Estimated by a model fitted to DFT

Within estimated r2SCAN+rVV10, hexagonal PbI2 (0001) covered by orthorhombic Sb2Se3 (100) is found to have a W_sep of 0.16 J m⁻².
Within estimated r2SCAN+rVV10, tetragonal ZnSnP2 (101) covered by tetragonal Sr2ZnN2 (110) is found to have a W_sep of 1.54 J m⁻².